Rough figures, taken from calculations and perturbed at random

With approximate HSE06, we obtain for fluorine at a carbon site next to a V_Si vacancy in 4H-SiC a transition level below conduction band (+2/+1) of 2.56 eV.
With approximate HSE06, we obtain for the Al_Si-Ni_i complex in silicon a distance of the 0/-1 level below the conduction band of 0.3 eV.
With approximate HSE06, we obtain for As on N's site in wurtzite GaN (space group P63mc) a transition level below conduction band (+1/0) of 2.32 eV.
With approximate HSE06, we obtain for the Sn-on-Ga substitution next to the N_O substitutional defect in β-Ga2O3 (space group C2/m) a +1/0 level below the conduction band minimum of 2.42 eV.